Machine-learning estimates.

Zr3GeO8(001) (I-42m)/BaMg2P2(0001) (P-3m1) junction, lattice match 2
functional: ML-r2SCAN+rVV10
remark: this method failed a lab check
work of separation W_sep: 1.05 J/m²

Sc2Te3(001) (Fddd)/Hf2N2S(01-11) (P-3m1) junction
functional: ML-r2SCAN+rVV10
remark: this method failed a lab check
work of separation W_sep: 0.71 J/m²

NiSi(001) (Pnma)/Cu2CdSnTe4(001) (I-42m) junction
functional: ML-r2SCAN+rVV10
remark: this method failed a lab check
work of separation W_sep: 1.17 J/m²

CaZrO3(001) (Pnma)/InNbO4(010) (P2/c) junction
functional: ML-r2SCAN+rVV10
remark: this method failed a lab check
work of separation W_sep: 1.76 J/m²

LiF(100) (Fm-3m)/ZrMo2O8(001) (C2/c) junction, lattice match 2
functional: ML-r2SCAN+rVV10
remark: this method failed a lab check
work of separation W_sep: 0.47 J/m²

CaTe(100) (Fm-3m)/Mg3NF3(100) (Pm-3m) junction
functional: ML-r2SCAN+rVV10
remark: this method failed a lab check
work of separation W_sep: 0.60 J/m²

TaB(001) (Cmcm)/LiZnN(100) (F-43m) junction
functional: ML-r2SCAN+rVV10
remark: this method failed a lab check
work of separation W_sep: 3.68 J/m²

Pm-3m Ti3InN(100) on F-43m ZnTe(110)
functional: ML-r2SCAN+rVV10
remark: this method failed a lab check
work of separation W_sep: 1.38 J/m²

Sr2SnS4(010) (Ama2)/InSb(110) (F-43m) junction
functional: ML-r2SCAN+rVV10
remark: this method failed a lab check
work of separation W_sep: 0.44 J/m²

Imm2 Cu2GeTe3(121) on P3121 GaPO4(10-10)
functional: ML-r2SCAN+rVV10
remark: this method failed a lab check
work of separation W_sep: 0.46 J/m²

Pt5Se4(001) (P21/c)/ZrO2(110) (Pca21) junction
functional: ML-r2SCAN+rVV10
remark: this method failed a lab check
work of separation W_sep: 0.88 J/m²

TiN(100) (Fm-3m)/ScPt3(110) (Pm-3m) junction
functional: ML-r2SCAN+rVV10
remark: this method failed a lab check
work of separation W_sep: 2.63 J/m²

Ta2Si(112) (I4/mcm)/Bi2SiO5(100) (Cmc21) junction
functional: ML-r2SCAN+rVV10
remark: this method failed a lab check
work of separation W_sep: 3.27 J/m²

Nb2Se(001) (C2/m)/Nb3Si2(110) (P4/mbm) junction
functional: ML-r2SCAN+rVV10
remark: this method failed a lab check
work of separation W_sep: 2.34 J/m²

ZnGeP2(110) (I-42d)/Ni3Si(111) (Pm-3m) junction
functional: ML-r2SCAN+rVV10
remark: this method failed a lab check
work of separation W_sep: 2.52 J/m²

InGaAs2(112) (P-4m2) [zincblende (110)]/CdTe(110) (F-43m) junction
functional: ML-r2SCAN+rVV10
remark: this method failed a lab check
work of separation W_sep: 0.53 J/m²

ScAl3(111) (Pm-3m)/LaN(100) (Fm-3m) junction
functional: ML-r2SCAN+rVV10
remark: this method failed a lab check
work of separation W_sep: 1.52 J/m²

Ti5Si3(0001) (P63/mcm)/Ag2BaS2(0001) (P-3m1) junction
functional: ML-r2SCAN+rVV10
remark: this method failed a lab check
work of separation W_sep: 2.54 J/m²

BaZrN2(001) (P4/nmm)/Cu3TaSe4(100) (P-43m) junction
functional: ML-r2SCAN+rVV10
remark: this method failed a lab check
work of separation W_sep: 1.06 J/m²

ZrMo2(100) (Fd-3m)/WS2(0001) (P63/mmc) junction
functional: ML-r2SCAN+rVV10
remark: this method failed a lab check
work of separation W_sep: 1.72 J/m²

AuZn(110) (Pm-3m)/SrPt5(10-10) (P6/mmm) junction
functional: ML-r2SCAN+rVV10
remark: this method failed a lab check
work of separation W_sep: 3.07 J/m²

LaGaO3(001) (Pnma)/Li2Te(111) (Fm-3m) junction
functional: ML-r2SCAN+rVV10
remark: this method failed a lab check
work of separation W_sep: 0.78 J/m²

SnWO4(010) (Pnna)/Ge(111) (Fd-3m) junction
functional: ML-r2SCAN+rVV10
remark: this method failed a lab check
work of separation W_sep: 0.82 J/m²

Au(110) (Fm-3m)/Ge2Sb2Te5(0001) (P-3m1) junction
functional: ML-r2SCAN+rVV10
remark: this method failed a lab check
work of separation W_sep: 0.99 J/m²